ScAlN2(100) (Pmc2_1) [wurtzite (11-20)]/Ga7Te10(01-12) (R32) interface / ML-r²SCAN+rVV10 / shortest interfacial contact distance 1.86 Å
Sm2O2S(0001) (P-3m1)/RbLaO2(0001) (R-3m) interface / ML-r²SCAN+rVV10 / shortest interfacial contact distance 3.26 Å
Ti2AlC(0001) (P6_3/mmc)/CuInSe2(110) (I-42d) interface / ML-r²SCAN+rVV10 / shortest interfacial contact distance 2.47 Å
ZnTe(110) (F-43m)/Rb2P3(111) (Fmmm) interface / ML-r²SCAN+rVV10 / shortest interfacial contact distance 2.35 Å
F-43m ZnSe(100) on P63/mmc MnAs(10-10) / ML-r²SCAN+rVV10 / shortest interfacial contact distance 2.41 Å
P-6m2 MoP(10-11) on Fd-3m Ge(110) / ML-r²SCAN+rVV10 / shortest interfacial contact distance 2.44 Å
Fm-3m Cu(111) on Fm-3m Cs2ZrCl6(110), fit 2 / ML-r²SCAN+rVV10 / shortest interfacial contact distance 2.56 Å
GeSe(100) (Pnma)/TiO2(112) (I4_1/amd) interface / ML-r²SCAN+rVV10 / shortest interfacial contact distance 2.63 Å